# A fitted model's guesses for materials that may not exist

compound, functional, free energy of segregation to grain boundaries [eV]
P in Al at 400 K, ML-r2SCAN, -0.6
Se dissolved in Ti at 550 K, ML-r2SCAN, -0.6
Be dissolved in Au at 400 K, ML-r2SCAN, -0.5
In dissolved in Rh at 850 K, ML-r2SCAN, -0.5
La dissolved in Ni at 850 K, ML-r2SCAN, -2.2
Si in Ni at 550 K, ML-r2SCAN, -0.4
H in Ag at 900 K, ML-r2SCAN, 0.0
Rh dissolved in Ni at 800 K, ML-r2SCAN, -0.2
O dissolved in Mo at 400 K, ML-r2SCAN, -2.7
N dissolved in Ir at 900 K, ML-r2SCAN, -1.1
P in Ni at 650 K, ML-r2SCAN, -1.0
B dissolved in Ti at 600 K, ML-r2SCAN, -0.4